Estimates, from a fitted model

# ML-estimated band gap [eV]; ML-estimated shear modulus G [GPa]; ML-estimated melting point [K]; ML-estimated enthalpy of formation from the elements [eV per atom]; ML-estimated ion-clamped dielectric constant
orthorhombic Tl5Nb2Se4Cl9 (Immm): 1.7 10.5 783 -1.1 5.3
Li6Ca6Se4S5: 3.7 33.8 1656 -2.0 4.66
Eu2SmAlTe5: 1.2 19.4 1427 -1.5 8.0
RbDy2AsS7: 2.4 18.2 1154 -1.4 5.2
Na2MnO3: 1.9 52 1315 -1.9 4.09
Li0.665Al0.6033Ga0.0318Si0.36S2: 4.3 21.4 1212 -1.3 4.27
H4SeO5: 5.5 9.1 344 -0.9 2.41
Bi0.95Tb0.05AgNb2S6: 0.9 26.9 1284 -0.79 12.4
NaLiZnO2: 3.9 42.9 1318 -1.8 3.05
RbSbHgS3: 2.2 10.9 786 -0.61 5.9
Ag0.24Al1.76HgSe4: 2.0 19.3 1212 -0.77 6.4
Ca2MnAg1.86Te1.5Se0.5O2: 1.2 29.5 1430 -1.6 7.4
Ba2AlSiN: 0.52 27.2 1360 -0.69 13.8
Pm-3m I2MgO9Pb3: 3.3 25.5 1035 -1.1 4.78
Ba4Br2Ge3O9: 4.6 25.9 1635 -2.6 3.12
Cu0.5Ge0.6Sb0.4Bi1.75S4: 1.0 21.7 945 -0.35 11.6
CsErSrS3: 3.7 27.0 1865 -2.2 4.47
Sr2.94Mg0.06P4: 1.3 29.0 1430 -1.1 8.2
KLaSiS4: 3.9 15.0 1355 -1.7 4.73
Nb2.11Ta0.89Br8: 0.57 12.2 863 -1.1 6.7
BeF5Na3: 9.9 21.6 940 -3.2 1.72
NaMgLi3N2: 2.5 39.2 1069 -0.51 4.21
AgCrS3Sr: 1.3 30.1 1357 -1.2 7.3
Y0.12Al0.88N: 4.9 96 2278 -1.6 4.45
Fe0.7Ni0.3CN2: 2.3 47.7 1206 0.06 5.3
PrFeSe3: 0.54 28.6 1401 -1.3 12.1
Na2.95K0.05Sb: 1.1 13.2 1080 -0.52 7.2
Ba3Tm2WO9: 3.5 72 2426 -3.3 4.25
LiYS2: 3.6 30.9 1798 -2.1 5.0
Gd2ZnIrO6: 1.1 55 1779 -2.5 6.5
Ta2CdO6: 3.9 77 1964 -2.7 4.78
In0.22Ga0.78P: 2.2 48.1 1468 -0.48 9.1